Q: What does ML-r2SCAN shifted to the HSE06 gap give for AsCsF6K2 in #1?
A: The efficiency of an ideal solar cell 0.5 μm thick by direct absorption is 0.0 %.

Q: What does ML-r2SCAN shifted to the HSE06 gap give for Na3Y3(LaO3)4 in P63mc?
A: The efficiency of an ideal solar cell 0.5 μm thick by direct absorption is 0.0 %.

Task: estimate the ML-r2SCAN shifted to the HSE06 gap result for O9PbSb2Ta2 in #63.
Answer: efficiency of an ideal solar cell 0.5 μm thick by direct absorption 0.1 %

Q: What does ML-r2SCAN+U shifted to the HSE06 gap give for GeMnO6Si in #163?
A: The efficiency of an ideal solar cell 0.5 μm thick by direct absorption is 4.0 %.